# A fitted model's guesses for known or invented materials (not first-principles results)

Compound	Symmetry	Theory	Result
Al3Ga3Te5Se	P-1	ML-DFT-HSE06	high-frequency dielectric constant 7.35
Sr2FeSbO6	P21/c	ML-DFT-HSE06	high-frequency dielectric constant 4.24
Cs4(CN)Cl3	Aem2	ML-DFT-r2SCAN	high-frequency dielectric constant 2.50
PbHf3O7	P21/m	ML-DFT-HSE06	high-frequency dielectric constant 4.46
Rb2LiScP2	Ibam	ML-DFT-r2SCAN	ε_elec from r2SCAN 5.49
Si2Se3	C2	ML-DFT-r2SCAN	high-frequency dielectric constant 5.54
AlCd2AgTe2S2	C2/m	ML-DFT-r2SCAN	ε_elec from r2SCAN 6.61
BaCaLuBeHO4	Pnma	ML-DFT-r2SCAN	ε_elec from r2SCAN 3.89
Ba3SrS4	Pmn21	ML-DFT-HSE06	high-frequency dielectric constant 4.06
Cd8Te7S	F-43m	ML-DFT-HSE06	high-frequency dielectric constant 6.93
MgCu2SnTe4	I-42m	ML-r²SCAN and r²SCAN+rVV10	high-frequency dielectric constant 11.7
LiCdAl3As4	P-43m	ML-DFT-r2SCAN	ε_elec from r2SCAN 8.7
Cd2Ga3Cu3HgS9	C2	ML-r²SCAN and r²SCAN+rVV10	high-frequency dielectric constant 7.45
Er2Be2GeO7	P-421m	ML-DFT-r2SCAN	high-frequency dielectric constant 3.53
NiMoO4	P2/c	ML-DFT-r2SCAN	high-frequency dielectric constant 6.29
TbBi2O4F	P-3m1	ML-DFT-HSE06	high-frequency dielectric constant 4.69
Cs3Rb2La5Se10	R-3	ML-DFT-r2SCAN	ε_elec from r2SCAN 4.91
RbCu2I3	Cmcm	ML-DFT-r2SCAN	ε_elec from r2SCAN 4.17
Sr4Ba2Hf3O10S2	P21/c	ML-DFT-r2SCAN	ε_elec from r2SCAN 4.20
Na2Pb(OH)6	R-3	ML-DFT-HSE06	high-frequency dielectric constant 2.79
Ba2TiPoO6	Fm-3m	ML-DFT-r2SCAN	high-frequency dielectric constant 6.08
BaCdGa4O8	P-31m	ML-DFT-HSE06	high-frequency dielectric constant 3.38
SrCu2GeS4	P3221	ML-DFT-r2SCAN	ε_elec from r2SCAN 6.89
GaCo4As3Ir2O17	P-1	ML-DFT-HSE06	high-frequency dielectric constant 4.24
Na3GaAs2	P21	ML-HSEsol	high-frequency dielectric constant 7.77
melilite-type Sm2Be2GeO7	-	ML-DFT-r2SCAN	ε_elec from r2SCAN 3.58
BaSrMgN2	Cmc21	ML-r²SCAN and r²SCAN+rVV10	high-frequency dielectric constant 6.31
NaMnCl3	R-3	ML-r²SCAN+U and HSE06	high-frequency dielectric constant 2.82
Na2WCl6	P31	ML-r²SCAN+U and HSE06	high-frequency dielectric constant 3.05
Li3Sn4As6H2	Pnma	ML-DFT-r2SCAN	ε_elec from r2SCAN 9.9
ScSi2O6	Cm	ML-DFT-r2SCAN	high-frequency dielectric constant 2.67
Ba4In4(TeO4)(SeO4)7	Cm	ML-DFT-r2SCAN	ε_elec from r2SCAN 3.10